Rough figures, taken from calculations and perturbed at random

| crystal | system | functional | remark | binding energy of the complex formed via Hf_Zr(0) + Sc_Zr(+1) + h⁺ → Hf_Zr–Sc_Zr(+2) [eV] |
|---|---|---|---|---|
| monoclinic ZrO2 | Sc_Zr substitutional defect directly beside the Hf_Zr substitutional defect | approximate HSE06 | the host may rearrange around Sc_Zr(+1) | -0.11 |